Estimates for ideal, clean interfaces

* P3121 BeF2 (10-11) with a Pm-3m TmIn3 (110) overlayer: ML-r2SCAN+rVV10 (remark: this method failed a lab check: work of separation) ideal work of separation 0.99 J/m^2
* Fm-3m BaO (100) with a P21/c Pd7Se2 (001) overlayer: ML-r2SCAN+rVV10 (remark: this method failed a lab check: work of separation) ideal work of separation 1.22 J/m^2
* Fm-3m KI (100) with a P-43m Cu3TaS4 (100) overlayer: ML-r2SCAN+rVV10 ideal work of separation 0.51 J/m^2
* Pm-3m CsAu (110) with a P6222 NbSi2 (10-10) overlayer: ML-r2SCAN+rVV10 (remark: this method failed a lab check: work of separation) ideal work of separation 1.18 J/m^2
* I41/amd TiO2 (112) with a Pnma NiGe (001) overlayer: ML-r2SCAN+rVV10 (remark: this method failed a lab check: work of separation) ideal work of separation 0.72 J/m^2
* P42/mnm V8N (100) with a P63/mcm Ti5Si3 (10-10) overlayer: ML-r2SCAN+rVV10 ideal work of separation 5.37 J/m^2
* Pm-3m HoRh(110) on Fm-3m Al(100): ML-r2SCAN+rVV10 ideal work of separation 3.04 J/m^2
* Pmmn CuTe (001) with an I4/mmm WSi2 (101) overlayer: ML-r2SCAN+rVV10 ideal work of separation 0.4 J/m^2
* P4/nmm Ba2OTe (001) with a Fd-3m MgIn2S4 (100) overlayer: ML-r2SCAN+rVV10 ideal work of separation 0.57 J/m^2
* Cmcm CaPtO3 (110) with a P4/mbm RbAlF4 (001) overlayer: ML-r2SCAN+rVV10 ideal work of separation 0.23 J/m^2
* Co(0001) on B-ended ReB2(0001) (rhenium diboride structure): ML-r2SCAN+rVV10 (remark: this method has passed no lab check, and failed one on pairs that react) ideal work of separation 4.12 J/m^2
* Fm-3m Cs2PtCl6 (110) with a Pm-3m ScF3 (110) overlayer: ML-r2SCAN+rVV10 ideal work of separation 0.26 J/m^2
* Re(0001) on CoSi(001) (FeSi structure): ML-r2SCAN+rVV10 (remark: this method has passed no lab check, and failed one on pairs that react) ideal work of separation 4.3 J/m^2
* Fm-3m NiSi2 (111) with a Pm-3n Nb3Au (111) overlayer: ML-r2SCAN+rVV10 ideal work of separation 3.72 J/m^2
* I41/amd YPO4 (100) with a F-43m ScPdSb (110) overlayer: ML-r2SCAN+rVV10 ideal work of separation 1.47 J/m^2
* Al3Sc(111) on Sr-ended SrMoO3(001) (cubic perovskite structure): ML-r2SCAN+rVV10 (remark: this method has passed no lab check, and failed one on pairs that react) ideal work of separation 1.04 J/m^2